Machine-learned estimates follow: all values approximate what the named method would give, and none is a calculation or measurement. Some random noise has been added.

For a single Mg atom replacing Si sitting between the HfN (rock salt) film and the Si(100) surface (remark: an idealized interface), estimated r²SCAN gives the segregation energy as about -3.2 eV.
The estimated r²SCAN prediction for the relaxed adhesion energy (work per area to split the interface, minimized over which surface keeps the impurity) of Sn(100) on δ-MoN-type MoN(0001) with 11.5 atoms/nm² of Si where the two meet (remark: not checked against measurements) is 0.74 J/m^2.
The table lists the estimated HSE sequential binding energy (energy with which the preformed neutral cluster holds one further neutral interstitial) for interstitial Cu added to the N2V cluster in germanium (Ge) as about 2.80 eV.
The estimated r²SCAN data give the dopant segregation energy (best interface site relative to the semiconductor interior, negative if the interface is preferred) for a single Ru interstitial sitting between the MoNi3 film and the Si(110) surface (remark: an idealized interface) as -2.5 eV.
The estimated r2SCAN+rVV10 functional places the work of separation after relaxation for the Ag(111)/ZrO2-terminated cubic perovskite-type BaZrO3(001) interface after the addition of Cl at 0.29 monolayer coverage (remark: this method failed a lab check: a work of adhesion's change between two substrates) at 0.67 J/m^2.
The table lists the estimated HSE binding energy (positive if they attract) (between neutral defects) for As on O's site next to interstitial H in bixbyite In2O3 (Ia-3) as 1.0 eV.
Note on the Bi(0001)/bixbyite-type Sc2O3(110) junction incorporating 8.8 atoms of Cl per square nanometre (remark: this method failed a lab check: a work of adhesion's change between two substrates): interfacial work of separation (both surfaces relaxed, impurity retained by the one that binds it more strongly) with estimated r2SCAN+rVV10 is 0.71 J/m^2.
With exchange and correlation described by estimated HSE, the binding energy for neutral pair from neutral constituents (energy released on pairing) for a Zn-on-Cd substitution adjacent to a Ti interstitial defect in cubic cadmium(II) telluride is 0.66 eV.
Applied to the Cr–Se complex (Cr_Si–Se_Si) in diamond cubic Si, estimated HSE gives the E_bind (neutral defects, positive = bound) as 2.3 eV.
The predicted pair binding energy (neutral pair from neutral constituents, positive if bound) for the Mg-vacancy pair (Mg(Ga)–V(Ga)) in gallium antimonide-I, using estimated HSE, is about 0.43 eV.
The estimated r²SCAN value of the dopant segregation energy (best interface site relative to the semiconductor interior, negative if the interface is preferred) for the Ti5Si3/Ge(110) heterointerface hosting the Ga-on-Ge substitution (remark: an idealized interface) is -0.52 eV.
System: interstitial Zr at the junction of Tl and SiGe(100) (remark: an idealized interface); functional: estimated r²SCAN; segregation energy (final minus initial energy as the dopant leaves the semiconductor interior for the best interface site): about -1.7 eV.
For the binding energy (energy released on pairing) for neutral pair from neutral constituents for the manganese-silicon pair (Mn_i–Si_Se) in cubic zinc selenide, the estimated HSE value is 3.75 eV.
